GaAs₀.₅₆₂₅P₀.₄₃₇₅/GaAs heterostructure, pseudomorphic on Zn₀.₃₇₅Cd₀.₆₂₅S(001)
functional: ML-HSE06+SOC
remark: this method failed a lab check
valence band lineup (GaAs₀.₅₆₂₅P₀.₄₃₇₅ measured from GaAs): -0.1 eV

In₀.₁₈₇₅Ga₀.₈₁₂₅Sb/In₀.₈₁₂₅Al₀.₁₈₇₅As₀.₆₈₇₅P₀.₃₁₂₅ heterostructure, pseudomorphic on AlAs₀.₅₆₂₅Sb₀.₄₃₇₅(001)
functional: ML-HSE06+SOC
remark: this method failed a lab check
valence band lineup (In₀.₁₈₇₅Ga₀.₈₁₂₅Sb measured from In₀.₈₁₂₅Al₀.₁₈₇₅As₀.₆₈₇₅P₀.₃₁₂₅): 1.1 eV